Learned estimates of DFT results for materials that may not exist.

Formula	Symmetry	Case	Method	Remark	Result
O6 Pt2 Y1(2-1-11)	#162	-	ML-r²SCAN+rVV10	-	surface energy 1.4 J/m²
As2S3	Pnma	-	ML-r²SCAN+rVV10	-	electron effective mass 0.4 electron masses
Pt3 Sb1 Sn1	#127	-	ML-r²SCAN, quasi-harmonic to first order	-	mean linear thermal expansion at 300 K by r2SCAN 12 10⁻⁶/K
ScZr on amorphous HfO2	-	-	ML-r2SCAN meta-GGA	a learned potential made the glass	unrelaxed work of separation 4.0 J/m²
amorphous S71Ga15Zn14 oxide	-	-	ML-r²SCAN+rVV10	a learned potential made the glass	Young's modulus 46 GPa
Cu3 H4 Na3	#8	-	ML-r²SCAN+U	-	bulk modulus 36 GPa
CoAl(110) on Pt-ended PtCoO2(0001) (delafossite structure)	-	-	ML-r²SCAN+rVV10	this method failed a lab check	work of separation 5.5 J/m²
Zn3Co/SiO2 interface	-	-	ML-r2SCAN meta-GGA	a learned potential made the glass; this method failed a lab check	effective work function 3.9 eV
Cl10 Cs3 O1 Re2	#139	-	ML-r²SCAN+rVV10	-	bulk modulus 17 GPa
tetragonal Cu2CdSiTe4(001) on cubic ZnS(110), fit 2	-	-	ML-r²SCAN+rVV10 with HSE06 band edges	-	valence offset (film less substrate) 2.1 eV
Ba1 O13 Ti6	#2	platinum replacing titanium	an ML model of the study of a defect (r²SCAN, against HSE06's band edges)	further charges may be stable	defect's formation energy in mid-gap, under the growth that favours it 0.6 eV
monolayer MoSe2 on TaS2	-	-	ML-r²SCAN+rVV10 with HSE06 band edges	this method failed a lab check	electron barrier 1.8 eV